Surrogate-model predictions

{"compound": "polar orthorhombic HfO2", "space_group": "Pca2_1", "system": "H-C pair (H_i–C_Hf)", "method": "estimated HSE06", "remark": "shallow levels aren't counted", "(5-/6-) CTL above the VBM [eV]": 6.08}
{"compound": "4H-CSi", "system": "Na-vacancy pair (Na_i–Vac_C)", "method": "surrogate HSE06", "remark": "shallow levels aren't counted", "(3+/2+) CTL above the VBM [eV]": 0.85}